Estimates, from a fitted model

Columns: ML-estimated compression modulus [gigapascals]; ML-estimated Debye temperature [K]; ML-estimated volume per atom V₀ [Å³]
RbNb(SiS3)2 = 24.1 230 24
Gd6Mg2GeS3O10 = 122 380 15.1
K24Si136 = 83 490 20
NaIr = 94 240 18.2
Pnma Ru3C = 307 450 11.6
K2Cu3As2O9 = 49.0 330 14.1
Fe0.1Re0.9 = 364 390 14.4
CaBPd3 = 130 260 14.8
SmMgCo = 51 240 22
ordered SrSe0.5S0.5 = 50 290 29
AsTeRh = 140 350 19.3
Ca3AlP3 = 57 400 23
YPd13 = 177 280 15.5
Eu0.42Ba0.58O = 83 300 19.1
GaFeNi (Fm-3m, cubic) = 138 340 12.4
Sm2FeTaO7 = 177 440 12.4
ordered K0.5Na1.5O = 45.7 430 15.7
Cu0.04O2Sn0.96 = 208 540 11.8
Cr2Te3O12 = 128 490 11.7
NaAgN2O6 = 26.7 240 13.0
Ga2Fe3Si3O12 = 175 620 9.9
SrNi3 = 92 290 16.1
K10H6S2Br2O11 = 24.5 260 17.1
BaS0.6Te0.4 = 40.1 200 36